Estimates for ideal, clean interfaces

We ran ML-predicted r²SCAN+rVV10 on cubic Laves phase NdMg<sub>2</sub> (100) deposited on monoclinic Ga<sub>4</sub>GeO<sub>8</sub> (001) (remark: this method failed a lab check: work of separation) and found that its work of separation is 2.87 J m-2.

We ran ML-predicted r²SCAN+rVV10 on rhombohedral Bi<sub>3</sub>Se<sub>4</sub> (0001) deposited on TiAl3-type NbGa<sub>3</sub> (112) and found that its work of separation is 1.23 J m-2.

We ran ML-predicted r²SCAN+rVV10 on hexagonal CuS (0001) deposited on enargite-type Cu<sub>3</sub>PSe<sub>4</sub> (010) (remark: this method failed a lab check: work of separation) and found that its work of separation is 0.76 J m-2.

We ran ML-predicted r²SCAN+rVV10 on P6/mmm BaAg5(11-21) on Pm-3m TmMg(100) and found that its work of separation is 2.18 J m-2.

We ran ML-predicted r²SCAN+rVV10 on TiS2(0001) (P-3m1)/Rb2PtCl6(111) (Fm-3m) and found that its work of separation is 0.26 J m-2.

We ran ML-predicted r²SCAN+rVV10 on cubic PtAl (111) deposited on body-centered cubic Mo (111) and found that its work of separation is 4.51 J m-2.

When tetragonal MoO<sub>2</sub> (100) deposited on cubic ScPt<sub>3</sub> (111) is calculated with ML-predicted r²SCAN+rVV10, the work of separation is 2.27 J m-2.

When a Zn (0001)/PbF<sub>2</sub> (110) stack is calculated with ML-predicted r²SCAN+rVV10 (remark: this method failed a lab check: a work of adhesion's change between two substrates), the work of separation is 0.34 J m-2.

When cubic PbSe (100) deposited on MoSi2-type OsAl<sub>2</sub> (001) is calculated with ML-predicted r²SCAN+rVV10, the work of separation is 1.44 J m-2.

When cubic HfN (100) deposited on cubic Fe (100) is calculated with ML-predicted r²SCAN+rVV10, the work of separation is 2.74 J m-2.

When cubic GaP (111)B deposited on trigonal ZrS<sub>2</sub> (0001) is calculated with ML-predicted r²SCAN+rVV10, the work of separation is 0.53 J m-2.

We ran ML-predicted r²SCAN+rVV10 on P4/mcc TaTe4(100) on Pnma ZrPtGe(001) and found that its work of separation is 1.28 J m-2.

We ran ML-predicted r²SCAN+rVV10 on P42/mnm RuO2(101) on P63/m PrBr3(10-10) (remark: this method failed a lab check: work of separation) and found that its work of separation is 0.68 J m-2.

We ran ML-predicted r²SCAN+rVV10 on Fm-3m PtSn2(110) on P63/mmc Ti3AlC2(0001) and found that its work of separation is 3.3 J m-2.

When monoclinic V<sub>2</sub>O<sub>5</sub> (001) deposited on cubic Rb<sub>2</sub>SnCl<sub>6</sub> (111) is calculated with ML-predicted r²SCAN+rVV10, the work of separation is 0.21 J m-2.

We ran ML-predicted r²SCAN+rVV10 on I4/mcm Hf2Si(001) on Pm-3m YZn(100) and found that its work of separation is 3.19 J m-2.

When tetragonal TiSb<sub>2</sub> (101) deposited on tetragonal Mn<sub>2</sub>Au (001) is calculated with ML-predicted r²SCAN+rVV10, the work of separation is 2.41 J m-2.

We ran ML-predicted r²SCAN+rVV10 on rhombohedral IrF<sub>3</sub> (01-12) deposited on trigonal AlPO<sub>4</sub> (10-10) and found that its work of separation is 1.57 J m-2.

When A15 Nb<sub>3</sub>Te (111) deposited on hexagonal Mo<sub>2</sub>GaC (0001) is calculated with ML-predicted r²SCAN+rVV10, the work of separation is 4.35 J m-2.

We ran ML-predicted r²SCAN+rVV10 on orthorhombic MoO<sub>3</sub> (100) deposited on cubic SrTiO<sub>3</sub> (110) and found that its work of separation is 0.36 J m-2.

We ran ML-predicted r²SCAN+rVV10 on D03-ordered Fe<sub>3</sub>Al (111) deposited on rhombohedral NiS (02-21) and found that its work of separation is 3.22 J m-2.

We ran ML-predicted r²SCAN+rVV10 on monoclinic MoTe<sub>2</sub> (001) deposited on monoclinic Co<sub>2</sub>Al<sub>9</sub> (101) and found that its work of separation is 1.31 J m-2.

We ran ML-predicted r²SCAN+rVV10 on B3 BeTe (100) deposited on tetragonal SnF<sub>4</sub> (001) and found that its work of separation is 1.24 J m-2.

We ran ML-predicted r²SCAN+rVV10 on orthorhombic LaLuO<sub>3</sub> (100) deposited on cubic ZnSe (110) and found that its work of separation is 1.18 J m-2.

When face-centered cubic Pt (110) deposited on CuAu-type NbIr (101) is calculated with ML-predicted r²SCAN+rVV10, the work of separation is 4.83 J m-2.

We ran ML-predicted r²SCAN+rVV10 on TaN (11-20) (P-6m2) deposited on cubic YbHg (111) and found that its work of separation is 2.39 J m-2.

We ran ML-predicted r²SCAN+rVV10 on hexagonal Pd<sub>2</sub>Ge (11-21) deposited on trigonal Te (10-10) (remark: this method failed a lab check: work of separation) and found that its work of separation is 1.06 J m-2.

We ran ML-predicted r²SCAN+rVV10 on orthorhombic ZrSi (001) deposited on hexagonal Ru (10-10) and found that its work of separation is 4.4 J m-2.

We ran ML-predicted r²SCAN+rVV10 on tetragonal Nb<sub>4</sub>N<sub>5</sub> (001) deposited on tetragonal CoPt (001) and found that its work of separation is 2.73 J m-2.

We ran ML-predicted r²SCAN+rVV10 on Fd-3m ZnFe2O4(100) on R-3m KYS2(10-14) and found that its work of separation is 1.28 J m-2.

When C2/m TaAs2(20-1) on I4/mcm CuAl2(110) is calculated with ML-predicted r²SCAN+rVV10, the work of separation is 1.95 J m-2.

We ran ML-predicted r²SCAN+rVV10 on Pm-3m LuPd(110) on Pm-3m Ca3SnO(110) (remark: this method failed a lab check: work of separation) and found that its work of separation is 1.28 J m-2.